Machine-learning estimates, not calculations

Q: What does estimated DFT-HSE06 give for Be on Al's site next to Sc on Al's site in alpha-Al2O3 [R-3c] (remark: shallow levels aren't counted)?
A: The transition level ε(+/2+) measured from the VBM is 0.32 eV.